Output of a DFT surrogate for materials that may not exist (not calculations):

According to ML-HSE06 with spin–orbit coupling, Zn0.4375Cd0.5625S0.25Te0.75/In0.0625Al0.9375P0.125Sb0.875 on In0.125Al0.875Sb(110) (remark: this method failed a lab check) has a valence-band offset (first layer minus the second layer) of -0.56 eV. At the ML-r2SCAN+rVV10 with HSE06 band edges level, Pnma YAlO3(100) on P-43m Cu3TaSe4(110) shows a valence-band offset (film minus the substrate) of -2.65 eV. At the ML-DFT-r2SCAN level, an amorphous SiO₂/HfO₂ gate stack with 75% Li–25% W oxide dipole layer (remark: a learned potential made the glass; this method failed a lab check; the HfO2 is largely crystalline) shows a threshold-voltage change (ΔVTH) of -0.804 V. According to ML-RPBE, Hf₂O₇Sc₂ (110) in C2/m has a CO adsorption energy using the revised PBE functional of Hammer, Hansen and Nørskov of -0.34 eV. According to an ML model of a dielectric-dependent hybrid with spin–orbit coupling, PbHf0.25Sn0.75O3/BaSnO3 on K0.5Ag0.5Ta0.25Sb0.75O3(001) (remark: this method failed a lab check) has a conduction-band offset (second layer minus the first layer) of -0.92 eV. According to ML-DFT-HSE06, C₁₄H₁₀CoN₈O₂ in C2/m has a predicted energy gap of 3.43 eV. According to ML-DFT-r2SCAN, Ca₂MgO₆Ta in P2₁/c has a K0 of 137 GPa. At the ML-r2SCAN+rVV10 level, Ca₃F₄MgSe₂ in P3c1 (evaluated at temperature T = 300 K) shows a kL (no isotope scattering) of 3.03 W/m·K. According to an ML model of the study of adsorption in HSE06 (starting from r2SCAN+D4's structures), the (10-11) surface of Os3NiGaSi3 in R3 has a hydrogen adsorption energy calculated with the HSE06 hybrid functional of -0.72 eV. According to ML-DFT-HSE06, NbBMo2SeO8F2 in P21 has a predicted energy gap of 2.84 eV. According to ML-r2SCAN with HSE06's shift, amorphous Ta₀.₆₄Se₀.₂Li₀.₁₆ (remark: a learned potential made the glass; this method failed a lab check) has a predicted Tauc optical gap of 2.62 eV. At the ML-r2SCAN+rVV10, without spin-orbit coupling, over all directions level, NaNbO3 in P4/mbm shows an average electron effective mass of 0.47 m_0. At the ML-DFT-r2SCAN level, amorphous Ge₀.₄₂Al₀.₄₁Se₀.₁₇ (remark: a learned potential made the glass) shows a static relative permittivity of 15.5. According to ML-r2SCAN+U and PBEsol+U, Cu₃Ga₄O₁₂Tb in P4₂/mmc has an electronic dielectric constant of 8.5. At the ML-r2SCAN+rVV10 level, CrO₂Br₂ in bilayer form (remark: this method failed a lab check) shows a separation work of 0.210 J m-2. At the ML-DFT-PBEsol level, the (010) surface of Rh13Al2 in C2/m shows a surface energy of 2.53 J m-2. According to ML-DFT-r2SCAN, Pt in dilute solid solution in face-centered tetragonal indium has an enthalpy of solution from the pure element of -0.41 eV. At the ML-r2SCAN+U level, Co₃O₆Sb in R3 shows a K0 of 200 GPa. At the ML-DFT-r2SCAN level, Al₈Mn₄Zr in I4/mmm shows a G of 91 GPa. According to ML-DFT-r2SCAN, La7ScS8O8 in I222 (remark: without LO-TO splitting) has a top zone-centre optical mode of 623 cm⁻¹. At the ML-DFT-r2SCAN level, AlC₅Ga₂Hf₂La (110) in I4mm shows a r²SCAN adsorption energy of H of -1.00 eV. At the ML-DFT-r2SCAN level, Ba₆Cr₂Li₂N₈O in P1̄ (remark: without LO-TO splitting) shows a top zone-centre optical mode of 856 cm⁻¹. According to ML-DFT-r2SCAN, Al₄Ba₃O₉ in P1̄ has an electronic dielectric constant of 2.93. According to ML-r2SCAN+rVV10, CoIr₂S₃Se in R3̄m has a predicted energy gap of 0.52 eV.